Estimates for ideal, clean interfaces

Crystal, Method, Remark, Result
orthorhombic Ag3Sn(001)/rhombohedral KDyS2(10-11), ML-predicted r2SCAN+rVV10, this method failed a lab check: work of separation, separation work 0.63 J/m^2
Fddd TiSi2(010) on P4/nmm ThOSe(001), ML-predicted r2SCAN+rVV10, this method failed a lab check: work of separation, separation work 0.97 J/m^2
bcc W(111)/cubic GaAs(111)B, ML-predicted r2SCAN+rVV10, this method failed a lab check: work of separation, separation work 3.25 J/m^2
Mo(110) coating on LiAlO2(100) (γ-LiAlO2 structure), ML-predicted r2SCAN+rVV10, this method failed a lab check: a work of adhesion's change between two substrates, ideal work of separation (W_sep) 1.17 J/m^2
cubic PbS(111)/hexagonal BaAgSb(0001), ML-predicted r2SCAN+rVV10, -, separation work 0.76 J/m^2
Ru(0001) coating on HfO2(100) (polar orthorhombic hafnia structure), ML-predicted r2SCAN+rVV10, this method failed a lab check: a work of adhesion's change between two substrates, ideal work of separation (W_sep) 1.55 J/m^2
orthorhombic Pd3S(001)/cubic Y2O3(110), ML-predicted r2SCAN+rVV10, this method failed a lab check: work of separation, separation work 1.5 J/m^2
orthorhombic Cu3Ge(100)/hexagonal PbI2(0001), ML-predicted r2SCAN+rVV10, this method failed a lab check: work of separation, separation work 0.32 J/m^2
Cu(001) on B-ended Mo2B(001) (CuAl2 structure), ML-predicted r2SCAN+rVV10, "this method has passed no lab check, and failed one on pairs that react", ideal work of separation (W_sep) 3.6 J/m^2
MAX-phase Ti2AlN(0001)/B2 TiTc(111), ML-predicted r2SCAN+rVV10, -, separation work 4.82 J/m^2
rhombohedral B13C2(0001)/hexagonal K3P(10-10), ML-predicted r2SCAN+rVV10, this method failed a lab check: work of separation, separation work 1.08 J/m^2
Pm-3m TbZn(110) on Fm-3m Cu(111), ML-predicted r2SCAN+rVV10, -, separation work 2.78 J/m^2
cubic BaS(100)/cubic RbF(100), ML-predicted r2SCAN+rVV10, -, separation work 0.32 J/m^2
CrB-type TaB(111)/tetragonal Ta2B(101), ML-predicted r2SCAN+rVV10, -, separation work 7.93 J/m^2
Fm-3m Rh(100) on Fm-3m Ag(100), ML-predicted r2SCAN+rVV10, -, separation work 3.05 J/m^2
trigonal MgBe2N2(0001)/hexagonal MgTe(10-10), ML-predicted r2SCAN+rVV10, -, separation work 0.38 J/m^2
rhombohedral Bi(01-12)/rock-salt NaH(100), ML-predicted r2SCAN+rVV10, this method failed a lab check: work of separation, separation work 0.3 J/m^2
P63/mcm Ti5Si3(10-10) on Cc Cu2SiS3(010), ML-predicted r2SCAN+rVV10, this method failed a lab check: work of separation, separation work 2.97 J/m^2
δ-NbN(100)/monoclinic Ag2SiS3(001), ML-predicted r2SCAN+rVV10, this method failed a lab check: work of separation, separation work 0.72 J/m^2
α-Ga(100)/orthorhombic PtSi(100), ML-predicted r2SCAN+rVV10, -, separation work 1.99 J/m^2
tetragonal TiGa3(112)/tetragonal AgIn5Se8(001), ML-predicted r2SCAN+rVV10, this method failed a lab check: work of separation, separation work 0.81 J/m^2
B20 PdGa(100)/orthorhombic VB(010), ML-predicted r2SCAN+rVV10, -, separation work 3.59 J/m^2
fcc Cu(111)/tetragonal AgYTe2(100), ML-predicted r2SCAN+rVV10, this method failed a lab check: work of separation, separation work 1.33 J/m^2
tetragonal InGaAs2(001) [zincblende (100)]/monoclinic AlNbO4(001), ML-predicted r2SCAN+rVV10, -, separation work 0.49 J/m^2